{"formula": "film of Zr3In on GaN (0001)", "xc": "ML-r²SCAN", "interface energy per unit area [J m⁻²]": -1.86}
{"formula": "ordered Mg0.25Cd0.75Se", "sg": "I-42m", "case": "Cd antisite on the Se site (CdSe)", "xc": "ML-HSE06", "remark": "further charges may be stable", "(0/1+) CTL above the VBM [eV]": 1.68}
{"formula": "HLuZr3", "sg": "Pm-3m", "xc": "ML-r²SCAN", "bulk modulus B [GPa]": 88}
{"formula": "cubic Mo3Ge (111) on a tetragonal CuInSe2 (101) substrate", "xc": "ML-r²SCAN+rVV10", "remark": "this method failed a lab check", "W_sep [J m⁻²]": 2.64}
{"formula": "BBa2N3Sr", "sg": "I4mm", "xc": "ML-HSE06", "electronic dielectric constant": 4.87}
{"formula": "Al2AsLa2P7", "sg": "P212121", "case": "temp. 300 K", "xc": "ML-r²SCAN", "k_L (no isotope scattering) [W m-1 K-1]": 3.5}
{"formula": "CaTi0.75Sn0.25O3/SrTiO3 heterostructure grown on AgTaO3(001)", "xc": "an ML model of a dielectric-dependent hybrid with spin–orbit coupling", "remark": "this method failed a lab check", "valence band offset ΔE_v (positive if lower in SrTiO3) [eV]": -0.49}
{"formula": "C4Hf4Si2SrTa", "sg": "R-3m", "xc": "ML-r²SCAN, quasi-harmonic to first order", "r2SCAN-calculated average linear thermal expansivity at T = 300 K [ppm/K]": 6.8}